Predictions of a model fitted to DFT for possibly hypothetical materials

Calculations on monoclinic C10H16MnO9S [#4] with ML-HSE06 yield a ΔEf of -0.7 eV atom⁻¹.
Calculations on triclinic O9 Ru2 Sr3 [#2] with ML-r²SCAN yield an electron band mass of 14 mₑ.
Calculations on the β-Ga1.5In0.5O3/β-Ga0.75Al1.25O3 heterojunction on a (−201) β-Al1.25Ga0.75O3 substrate with an ML model of a dielectric-dependent hybrid + spin-orbit coupling (remark: this method failed a lab check) yield a VBM of the first layer relative to the second layer of 0.7 eV.
Calculations on non-crystalline Ga9Si4S78Te9 with ML-r²SCAN+D3 (remark: a learned potential made the glass) yield a formation energy E_f of -0.1 eV atom⁻¹.
With ML-r²SCAN+rVV10, we obtain for orthorhombic Cu1 Ga1 O4 [#74] (temp. 300 K) an isotopically pure lattice thermal conductivity of 20 W/m-K.
With ML-r²SCAN+rVV10, we obtain for orthorhombic arsenic trisulfide [#62] an electron band mass of 0.4 mₑ.
With an ML model of a dielectric-dependent hybrid + spin-orbit coupling, we obtain for the β-AlGa0.5In0.5O3/β-Ga0.5Al1.5O3 heterojunction on a (010) β-Al0.5In0.25Ga1.25O3 substrate (remark: this method failed a lab check) a VBM of the first layer relative to the second layer of 0.1 eV.
With ML-r²SCAN+rVV10 with HSE06 band edges, we obtain for monolayer TiS3 on Cu(110) (remark: this method failed a lab check) an Ec − EF at the interface of 0.2 eV.